Task: estimate the ML-r²SCAN+rVV10 result for Ag2HgSnBr4 (space group C2/m).
Answer: hole mass 0.70 m_e

Q: What does ML-r²SCAN+rVV10 give for V6Te4Se2O27 (space group P213)?
A: The hole mass is 18.0 m_e.

Task: estimate the ML-r2SCAN result for La10MgPo7RuO33 (space group P-1).
Answer: hole mass 11.6 m_e

Q: What does ML-r²SCAN+U+rVV10 give for Ni(CH3)4(CO2)2 (space group C2/m)?
A: The hole mass is 6.3 m_e.

Task: estimate the ML-r²SCAN+U result for Rb2KCoF6 (space group C2/m).
Answer: hole mass 30.3 m_e

Task: estimate the ML-r2SCAN result for CsB4C2N3 (space group Cm).
Answer: hole mass 0.76 m_e

Task: estimate the ML-r2SCAN result for Rb2Zn5P4 (space group Cmcm).
Answer: hole mass 0.56 m_e

Task: estimate the ML-r2SCAN result for CsCu3Zn2Mo2O10P (space group C2).
Answer: hole mass 6.9 m_e

Q: What does ML-r2SCAN give for Ba2GdPuO6 (space group Fm-3m)?
A: The hole mass is 4.9 m_e.

Task: estimate the ML-r²SCAN+U result for MnV5Cl8O6 (space group P-1).
Answer: hole mass 8.1 m_e

Task: estimate the ML-r2SCAN result for TiTa2O7 (space group Ima2).
Answer: hole mass 2.86 m_e

Q: What does ML-r2SCAN give for LiBe4Si2BO10 (space group Pc)?
A: The hole mass is 5.7 m_e.

Task: estimate the ML-r2SCAN result for Sr2YBiO6 (space group C2).
Answer: hole mass 3.8 m_e

Task: estimate the ML-r²SCAN+rVV10 result for C11H10VO3 (space group P21/m).
Answer: hole mass 19.1 m_e

Task: estimate the ML-r2SCAN result for NaNb2O4(VO4) (space group P2221).
Answer: hole mass 4.3 m_e

Q: What does ML-r²SCAN+rVV10 give for C11H10Br2N2O4 (space group R-3)?
A: The hole mass is 8.1 m_e.